WN (Fm-3m) | ML-r2SCAN meta-GGA | −ε′/ε″ (633 nm): 1.68